Estimates for ideal, clean interfaces

With ML-estimated r²SCAN+rVV10, we obtain for the cubic LaZn(111)/C15 ZrW2(111) interface a work of separation of 4 J/m².

With ML-estimated r²SCAN+rVV10, we obtain for the tetragonal Co2B(101)/orthorhombic FeAl6(001) interface a work of separation of 4.22 J/m².

Calculations on the rhombohedral RbLuS2(0001)/monoclinic YTaO4(010) interface with ML-estimated r²SCAN+rVV10 yield a work of separation of 0.29 J/m².

With ML-estimated r²SCAN+rVV10, we obtain for Ir(111) on top of Li2O(110) (remark: this method failed a lab check: a work of adhesion's change between two substrates) a work of separation of 1.46 J/m².

Calculations on the InSe(0001) [P63/mmc]/cubic AlP(111)B interface with ML-estimated r²SCAN+rVV10 yield a work of separation of 0.21 J/m².

Calculations on the monoclinic NbSe3(001)/bcc Nb(110) interface with ML-estimated r²SCAN+rVV10 yield a work of separation of 2.95 J/m².

Calculations on the rhombohedral BaTiO3(11-20)/rhombohedral LaSb5O12(10-14) interface with ML-estimated r²SCAN+rVV10 yield a work of separation of 1.3 J/m².

With ML-estimated r²SCAN+rVV10, we obtain for RuAl(110) on top of zinc blende-type BN(110) (remark: this method failed its lab check) a work of separation of 2.37 J/m².

Calculations on the L12 ThRh3(110)/perovskite Ti3AlC(111) interface with ML-estimated r²SCAN+rVV10 yield a work of separation of 5.1 J/m².

With ML-estimated r²SCAN+rVV10, we obtain for Im-3m Ta(100) on P4/mmm BaNb4O6(001) a work of separation of 2.45 J/m².

With ML-estimated r²SCAN+rVV10, we obtain for the cubic Ti2C(100)/cubic TaC(100) interface a work of separation of 4.6 J/m².

Calculations on the orthorhombic VB(010)/cubic CdSe(110) interface with ML-estimated r²SCAN+rVV10 (remark: this method failed a lab check: work of separation) yield a work of separation of 2.1 J/m².

With ML-estimated r²SCAN+rVV10, we obtain for the C40 TaGe2(0001)/L12 CuAu3(111) interface a work of separation of 2.55 J/m².

With ML-estimated r²SCAN+rVV10, we obtain for Fm-3m Pt(100) on P2/c GdTaO4(001) (remark: this method failed a lab check: work of separation) a work of separation of 1.29 J/m².

Calculations on P21/m ZrSe3(001) on R-3m NiBr2(0001) with ML-estimated r²SCAN+rVV10 yield a work of separation of 0.24 J/m².

Calculations on P63/mmc Pt2B(10-10) on P41212 SiO2(101) with ML-estimated r²SCAN+rVV10 (remark: this method failed a lab check: work of separation) yield a work of separation of 2.31 J/m².

Calculations on the monoclinic Al2O3(100)/orthorhombic Sr3As4(110) interface with ML-estimated r²SCAN+rVV10 yield a work of separation of 0.53 J/m².

With ML-estimated r²SCAN+rVV10, we obtain for the hexagonal Hf(0001)/hexagonal Hf5Si3(10-10) interface a work of separation of 4.04 J/m².

Calculations on Pm-3m TiTc(111) on I4/mmm VNi3(112) with ML-estimated r²SCAN+rVV10 yield a work of separation of 4.46 J/m².

With ML-estimated r²SCAN+rVV10, we obtain for the hexagonal NbAu2(10-10)/cubic ScPd3(100) interface a work of separation of 4.62 J/m².

With ML-estimated r²SCAN+rVV10, we obtain for Pm-3m YbHg(111) on I41/amd MoB(001) a work of separation of 2.36 J/m².

With ML-estimated r²SCAN+rVV10, we obtain for the cubic ScB12(100)/A15 Nb3Te(100) interface a work of separation of 4.74 J/m².

With ML-estimated r²SCAN+rVV10, we obtain for the 413 MAX phase AlTi4N3(0001)/orthorhombic ScAlN2(100) [wurtzite (11-20)] interface (remark: this method failed a lab check: work of separation) a work of separation of 4.04 J/m².

Calculations on P63/mmc ZrNi3(10-10) on Pna21 ZnGeN2(100) with ML-estimated r²SCAN+rVV10 (remark: this method failed a lab check: work of separation) yield a work of separation of 3.24 J/m².